Estimates for ideal, clean interfaces

SrMg₂Sb₂(10-11) (P-3m1)/BiF₃(100) (Pnma) interface by estimated r2SCAN+rVV10 -> separation work 0.82 J m-2
Tm(10-10) (P6₃/mmc)/CaTiO₃(010) (Pnma) interface by estimated r2SCAN+rVV10 (remark: this method failed a lab check: work of separation) -> separation work 3.09 J m-2
YPt₃(111) (Pm-3m)/NiCl₂(0001) (R-3m) interface by estimated r2SCAN+rVV10 (remark: this method failed a lab check: work of separation) -> separation work 0.6 J m-2
Sc(0001) on top of MoSi₂(110) by estimated r2SCAN+rVV10 (remark: this method has passed no lab check, and failed one on pairs that react) -> ideal work of separation (W_sep) 3.49 J m-2
KTaO₃(100) (Pm-3m)/SiGe(110) (F-43m) interface by estimated r2SCAN+rVV10 -> separation work 0.7 J m-2
AgInTe₂(001) (I-42d)/SnO₂(110) (P4₂/mnm) interface by estimated r2SCAN+rVV10 -> separation work 1.13 J m-2
TaGe₂(10-10) (P6₂22)/SnSe₂(0001) (P-3m1) interface by estimated r2SCAN+rVV10 (remark: this method failed a lab check: work of separation) -> separation work 1.46 J m-2
Fm-3m NbC(100) on P4/nmm PrOBr(001) by estimated r2SCAN+rVV10 (remark: this method failed a lab check: work of separation) -> separation work 0.38 J m-2
Fm-3m LaTe(100) on Fm-3m Yb(100) by estimated r2SCAN+rVV10 -> separation work 1.1 J m-2
ZrGe(001) (Pnma)/Nb₃Se₄(10-10) (P6₃/m) interface by estimated r2SCAN+rVV10 -> separation work 1.48 J m-2
ZrMo₂(110) (Fd-3m)/CoSi₂(110) (Fm-3m) interface by estimated r2SCAN+rVV10 -> separation work 5.03 J m-2
P63/mmc Ti2InN(0001) on Fd-3m ZrW2(110) by estimated r2SCAN+rVV10 -> separation work 4.45 J m-2
Fe(110) (Im-3m)/CaAgP(10-10) (P-62m) interface by estimated r2SCAN+rVV10 (remark: this method failed a lab check: work of separation) -> separation work 2.83 J m-2
Immm Nb3B4(001) on P-4m2 InGaSb2(100) [zincblende (110)] by estimated r2SCAN+rVV10 (remark: this method failed a lab check: work of separation) -> separation work 2.62 J m-2
Nb₅Si₃(100) (I4/mcm)/Ni₃Si(100) (Pm-3m) interface by estimated r2SCAN+rVV10 -> separation work 4.99 J m-2
BaAl₂O₄(0001) (P6₃22)/LiRhO₂(0001) (R-3m) interface by estimated r2SCAN+rVV10 -> separation work 2.23 J m-2
AlB₂(10-11) (P6/mmm)/ZnTe(100) (F-43m) interface by estimated r2SCAN+rVV10 (remark: this method failed a lab check: work of separation) -> separation work 0.67 J m-2
Co(111) (Fm-3m)/CuSe₂(101) (Pnnm) interface by estimated r2SCAN+rVV10 -> separation work 2.44 J m-2
Co₂B(101) (I4/mcm)/W₅Si₃(100) (I4/mcm) interface by estimated r2SCAN+rVV10 -> separation work 3.14 J m-2
Rh(100) (Fm-3m)/Ru₅Si₃(010) (Pbam) interface by estimated r2SCAN+rVV10 -> separation work 5.06 J m-2
VH₂(110) (Fm-3m)/Li(110) (Im-3m) interface by estimated r2SCAN+rVV10 -> separation work 1.66 J m-2
F-43m CdSe(100) on P63cm YInO3(10-10) by estimated r2SCAN+rVV10 -> separation work 1.12 J m-2
PrH₂(111) (Fm-3m)/Tl₂PtCl₆(110) (Fm-3m) interface by estimated r2SCAN+rVV10 (remark: this method failed a lab check: work of separation) -> separation work 1.59 J m-2
MgAg(100) (Pm-3m)/Rb₂HgO₂(001) (I4/mmm) interface by estimated r2SCAN+rVV10 (remark: this method failed a lab check: work of separation) -> separation work 0.31 J m-2